Surrogate-model predictions

The Ga vacancy directly beside Y on the Ga sublattice in wurtzite GaN was studied in ML-HSE06 (remark: shallow levels aren't counted), where its (0/-1) level measured from the valence band maximum equals 1.46 eV.
The +2 state of Zr atom at an interstitial site in Si (Fd-3m) (diamond-cubic) was studied in ML-predicted r2SCAN, where its migration barrier equals 1.72 eV.
S on P's site next to Y on Ga's site in zinc-blende GaP was studied in estimated HSE06, where its binding energy (positive if they attract) (S_P(+1) + Y_Ga(0) → S_P–Y_Ga(+1)) equals 0.24 eV.
Within ML-estimated HSE06, the Ca_Zr-C_i pair in zircon-type ZrSiO4 (remark: shallow levels aren't counted) is found to have a +3/+2 thermodynamic level (from VBM) of 0.11 eV.
Within estimated DFT-HSE06, vanadium migration by the interstitial mechanism in Sc2O3 (Ia-3) (bixbyite, charge +3) is found to have a migration barrier of 1.91 eV.
Within surrogate HSE06, the Al_Ge-Be_Ge complex in quartz-type GeO2 is found to have a binding energy (positive if they attract) (between neutral defects) of 1.2 eV.
Ga in place of one S atom paired with Na on the Zn site in zinc-blende ZnS (F-43m) was studied in ML-estimated HSE06, where its association energy for Ga_S(+3) + Na_Zn(-1) + h⁺ → Ga_S–Na_Zn(+3) equals 2.09 eV.
A complex of calcium in place of one hafnium atom and silicon substituting for zirconium in Hf0.5Zr0.5O2 in hafnia's polar orthorhombic form, with Hf and Zr in alternate (001) planes was studied in ML-estimated HSE06 (remark: shallow levels aren't counted), where its position of the -2/-4 level above the VBM equals 5.42 eV.
Within ML-predicted HSE06, a complex of Sc substituting for W and Mg substituting for W at nearest-neighbour separation in bulk 2H-WSe2 is found to have a defect-pair binding energy for Mg_W(-2) + Sc_W(-1) → Mg_W–Sc_W(-3) of -0.38 eV.
A complex of a single B atom replacing Si and a single Si interstitial at nearest-neighbour separation in beta-Si3N4 (P63/m) was studied in ML-predicted HSE06, where its binding energy of the complex formed via B_Si(-1) + Si_i(0) → B_Si–Si_i(-1) equals 1.35 eV.
Within estimated HSE06, Fe substituting for Al paired with an extra H atom between lattice sites at nearest-neighbour distance in wurtzite AlN (remark: shallow levels aren't counted) is found to have a (+1/0) level measured from the valence band maximum of 1.98 eV.
Within ML-estimated HSE06, a complex of P at a Sr site and a Sr_Ti substitution in tetragonal SrTiO3 (I4/mcm) is found to have a binding energy (positive if they attract) (P_Sr(+1) + Sr_Ti(-2) → P_Sr–Sr_Ti(-1)) of 0.73 eV.
Cd occupying one Zn site next to an interstitial Fe atom in zinc-blende ZnSe was studied in estimated HSE06, where its defect-pair binding energy for Cd_Zn(0) + Fe_i(0) → Cd_Zn–Fe_i(0) equals 0.12 eV.
Within ML-estimated HSE06, Cd on Te's site next to Mo on Cd's site in zinc-blende CdTe is found to have a binding energy at E_F = mid-gap of 0.55 eV.
A fluorine interstitial beside a N_O substitution in anatase TiO2 was studied in ML-estimated HSE06, where its binding energy (positive if they attract) (Fermi level at mid-gap) equals 0.88 eV.
The Zr_N–V_N complex in TaN (P-6m2) (WC-type) was studied in surrogate r2SCAN, where its energy barrier for diffusion (excluding formation) equals 4.82 eV.
A nearest-neighbor pair of a Na_i interstitial and a Nb atom occupying a Zr site in monoclinic ZrO2 was studied in ML-HSE06, where its defect-pair binding energy for Nb_Zr(-1) + Na_i(+1) → Nb_Zr–Na_i(0) equals 0.47 eV.
A nearest-neighbor pair of a Cl atom at an interstitial site and a N_O substitution in θ-Al2O3 was studied in ML-HSE06, where its neutral-state association energy equals 1.65 eV.
Within estimated HSE06, Al on Si's site next to Sb on Si's site in 4H-SiC is found to have a pair binding energy (Al_Si(-1) + Sb_Si(+1) → Al_Si–Sb_Si(0)) of 0.41 eV.
As substituting Te and migrating via a Te vacancy [-1] in zinc-blende ZnTe was studied in ML-predicted r2SCAN, where its migration barrier equals 2.04 eV.
The 1NN complex of one F atom in an interstitial position with the N interstitial in monoclinic HfO2 (P21/c) was studied in ML-estimated HSE06, where its charge-neutral pair binding energy equals 2.26 eV.
Within surrogate r2SCAN, diffusing Cd interstitials, q = +2 in YF3 (Pnma) (orthorhombic) is found to have a diffusion barrier of 1.49 eV.
Within ML-predicted HSE06, a complex of B at a Ga site and a Co atom at an interstitial site in zinc-blende GaAs is found to have a defect-pair binding energy for B_Ga(0) + Co_i(+1) → B_Ga–Co_i(+1) of 0.07 eV.
Se_Ni bound to a nearest-neighbour Ni vacancy in NiSi (Pnma) (orthorhombic) was studied in estimated r2SCAN, where its energy barrier for diffusion (excluding formation) equals 2.31 eV.
The Sb_C-Ni_i complex in diamond (C) was studied in estimated HSE06 (remark: shallow levels aren't counted), where its transition level below conduction band (0/-1) equals 0.1 eV.
A nearest-neighbor pair of an extra, interstitial Cu atom and As at a Ge site in germanium was studied in ML-predicted HSE06 (remark: shallow levels aren't counted), where its thermodynamic charge transition level (+2/0) from the valence band equals 0.55 eV.
Interstitial platinum diffusion in In2O3 (Ia-3) (bixbyite, charge 0) was studied in ML-predicted r2SCAN, where its hopping barrier for long-range diffusion equals 1.47 eV.
Ge on B's site next to interstitial K in h-BN was studied in ML-estimated HSE06 (remark: shallow levels aren't counted), where its ε(+2/+1) referenced to the valence band edge equals 2.06 eV.
Ge migration by the vacancy mechanism in TiC (Fm-3m) (rock-salt, on C's site, paired with a vacancy of C) was studied in ML-estimated r2SCAN, where its migration barrier equals 5.1 eV.
Fe atom at an interstitial site with charge 0 in LaAlO3 (R-3c) (rhombohedral) was studied in surrogate r2SCAN, where its hopping barrier for long-range diffusion equals 0.95 eV.
Within ML-predicted HSE06, O on the Sb site next to Te at a Sb site in zinc-blende GaSb is found to have a binding energy (positive if they attract) (O_Sb(-1) + Te_Sb(+1) → O_Sb–Te_Sb(0)) of 0.61 eV.
Carbon on the oxygen site next to a Hf_Zn substitution in wurtzite ZnO was studied in estimated HSE06, where its fixed-charge binding energy (q = +1) equals 1.43 eV.